Rough figures, taken from calculations and perturbed at random

monoclinic HfO2, In occupying one Hf site and Y at a site normally held by Hf side by side by approximate HSE06 -> fixed-charge binding energy (q = -2) -0.18 eV
wurtzite GaN (space group P63mc), B at a Ga site paired with a N_i interstitial by approximate HSE06 -> equilibrium binding energy at the valence band's top 2.2 eV
4H-SiC, substitutional S on the C sublattice next to a N interstitial by approximate HSE06 (remark: N_i can rearrange into a lower defect) -> defect-pair binding energy for S_C(+2) + N_i(-1) → S_C–N_i(+1) 0.94 eV
β-Ga2O3, complex of interstitial oxygen and interstitial oxygen by approximate HSE06 -> pair binding energy (O_i(-2) + O_i(0) → O_i–O_i(-2)) 0.87 eV